Machine-learning estimates for materials that may not exist (not simulated directly):

When monoclinic Cs3Sc5Cu2Pb2Se12 in P21/c is calculated with ML-r2SCAN+rVV10, the energy separation between the two highest valence bands is 0.029 eV.

When Cs2RbNaAg2As2 in P2 is calculated with ML-r2SCAN+rVV10, the energy separation between the two highest valence bands is 0.151 eV.

We ran ML-r²SCAN on monoclinic Sr7TaSi2N9 in P21/m and found that its energy separation between the two highest valence bands is 0.003 eV.

We ran ML-r2SCAN+rVV10 on tetragonal Mg5Sb2OS in P4/mmm and found that its energy separation between the two highest valence bands is 0.002 eV.

When trigonal RbKSO4 in P31c is calculated with ML-r²SCAN, the energy separation between the two highest valence bands is 0.001 eV.

When orthorhombic Na2MgSe2 in Ibam is calculated with ML-r2SCAN+rVV10, the energy separation between the two highest valence bands is 0.084 eV.

When NaTlCdF6 in P42nm is calculated with ML-r²SCAN, the energy separation between the two highest valence bands is 0.001 eV.

When rhombohedral K2Pb(SeO3)2 in R-3m is calculated with ML-r²SCAN, the energy separation between the two highest valence bands is 0.617 eV.

When monoclinic La2AlWN5 in Cc is calculated with ML-r²SCAN, the energy separation between the two highest valence bands is 0.102 eV.

When rhombohedral RbSnCl3 in R-3 is calculated with ML-r2SCAN+rVV10, the energy separation between the two highest valence bands is 0.821 eV.

When triclinic PdPb2I6 in P-1 is calculated with ML-r2SCAN+rVV10, the energy separation between the two highest valence bands is 0.112 eV.

When hexagonal RbBa(CO3)F in P-6m2 is calculated with ML-r²SCAN, the energy separation between the two highest valence bands is 0.345 eV.

We ran ML-r2SCAN+rVV10 on triclinic C12H19BiCl2N2 in P-1 and found that its energy separation between the two highest valence bands is 0.026 eV.

When tetragonal BiOI in P4/nmm is calculated with ML-r2SCAN+rVV10, the energy separation between the two highest valence bands is 0.013 eV.

When monoclinic Cs2K3H5 in C2/m is calculated with ML-r2SCAN+rVV10, the energy separation between the two highest valence bands is 0.107 eV.

We ran ML-r2SCAN+rVV10 on rhombohedral Na4In4Sn4AsP7 in R3m and found that its energy separation between the two highest valence bands is 0.127 eV.